Estimates from a network trained on simulations (not simulated directly):

According to ML-DFT (r2SCAN), BaSrIn2Se5 (Cc) has a largest phonon frequency in the Brillouin zone of 249 cm⁻¹. At the ML-r2SCAN+rVV10 level, K$_{6}$ICl$_{5}$ (No. 12) shows a largest phonon frequency in the Brillouin zone of 203 cm⁻¹. At the ML-DFT (r2SCAN) level, Na$_{2}$LiAlH$_{6}$ (No. 166) shows a largest phonon frequency in the Brillouin zone of 1610 cm⁻¹. According to ML-DFT (r2SCAN), α-Na$_{2}$Si$_{2}$O$_{5}$ has a largest phonon frequency in the Brillouin zone of 1218 cm⁻¹. At the ML-DFT (r2SCAN) level, Y$_{2}$Hf$_{4}$O$_{11}$ (No. 15) shows a largest phonon frequency in the Brillouin zone of 772 cm⁻¹. According to ML-r2SCAN+rVV10, Ba$_{4}$OBr$_{6}$ (No. 186) has a largest phonon frequency in the Brillouin zone of 351 cm⁻¹. According to ML-r2SCAN+U, Fr$_{2}$PuO$_{3}$ (No. 36) has a largest phonon frequency in the Brillouin zone of 607 cm⁻¹. At the ML-r2SCAN+rVV10 level, CaYAuSe$_{3}$ (No. 11) shows a largest phonon frequency in the Brillouin zone of 236 cm⁻¹. At the ML-DFT (r2SCAN) level, Zr3Cu4Ge2 (P-62m) shows a largest phonon frequency in the Brillouin zone of 270 cm⁻¹. According to ML-r2SCAN+rVV10, Cs4MgBr6 (R-3c) has a largest phonon frequency in the Brillouin zone of 246 cm⁻¹. At the ML-r2SCAN+U level, CuPbGe2O6 (P21/c) shows a largest phonon frequency in the Brillouin zone of 871 cm⁻¹. At the ML-r2SCAN+rVV10 level, Mn2Hg3B10I24Br16 (C2/c) shows a largest phonon frequency in the Brillouin zone of 750 cm⁻¹. At the ML-DFT (r2SCAN) level, Pd$_{3}$P (No. 82) shows a largest phonon frequency in the Brillouin zone of 358 cm⁻¹. At the ML-DFT (r2SCAN) level, NaSr$_{4}$(BO$_{3}$)$_{3}$ (No. 40) shows a largest phonon frequency in the Brillouin zone of 1366 cm⁻¹. According to ML-DFT (r2SCAN), Ta$_{5}$Ni$_{4}$Pd (No. 83) has a largest phonon frequency in the Brillouin zone of 267 cm⁻¹. At the ML-r2SCAN+rVV10 level, CrO$_{2}$Br$_{2}$ (No. 14) shows a largest phonon frequency in the Brillouin zone of 1040 cm⁻¹.